Machine-learning estimates, not calculations

## film of hexagonal AuSn (0001) on cubic Cs<sub>2</sub>TeCl<sub>6</sub> (111)
surrogate r2SCAN+rVV10 results
remark: this method failed a lab check: work of separation
W<sub>sep</sub>: 0.3 J m-2

## film of orthorhombic Y<sub>4</sub>C<sub>5</sub> (100) on rhombohedral LaCuO<sub>2</sub> (01-12)
surrogate r2SCAN+rVV10 results
remark: this method failed a lab check: work of separation
W<sub>sep</sub>: 1.32 J m-2

## film of hexagonal ScB<sub>2</sub> (11-20) on CsCl-type HoHg (110)
surrogate r2SCAN+rVV10 results
W<sub>sep</sub>: 3.19 J m-2

## film of hexagonal Tc (0001) on cubic LaSe (100)
surrogate r2SCAN+rVV10 results
W<sub>sep</sub>: 2.06 J m-2

## film of trigonal ZrTe<sub>2</sub> (0001) on tetragonal PbTiO<sub>3</sub> (100)
surrogate r2SCAN+rVV10 results
remark: this method failed a lab check: work of separation
W<sub>sep</sub>: 0.35 J m-2

## Al(111) on SnO2(100) (rutile structure)
surrogate r2SCAN+rVV10 results
remark: this method failed a lab check: a work of adhesion's change between two substrates
W<sub>sep</sub>: 3.29 J m-2

## P21/c MoO2(100) on Pm-3m ScAl3(111)
surrogate r2SCAN+rVV10 results
W<sub>sep</sub>: 2.29 J m-2

## Re (0001)/bixbyite-structured Sc<sub>2</sub>O<sub>3</sub> (110)
surrogate r2SCAN+rVV10 results
remark: this method failed a lab check: a work of adhesion's change between two substrates
W<sub>sep</sub>: 1.52 J m-2

## Au (001)/TiAl-terminated antiperovskite-structured Ti<sub>3</sub>AlN (001)
surrogate r2SCAN+rVV10 results
remark: this method has passed no lab check, and failed one on pairs that react
W<sub>sep</sub>: 3.18 J m-2

## Os(0001) on Si-ended Ti3SiC2(0001) (312 MAX structure)
surrogate r2SCAN+rVV10 results
remark: this method has passed no lab check, and failed one on pairs that react
W<sub>sep</sub>: 4.63 J m-2

## film of cubic ScAl<sub>3</sub> (111) on tetragonal Ba<sub>2</sub>CaWO<sub>6</sub> (101)
surrogate r2SCAN+rVV10 results
remark: this method failed a lab check: work of separation
W<sub>sep</sub>: 1.5 J m-2

## film of cubic TiPtSn (110) on cubic ZrO<sub>2</sub> (110)
surrogate r2SCAN+rVV10 results
W<sub>sep</sub>: 2.05 J m-2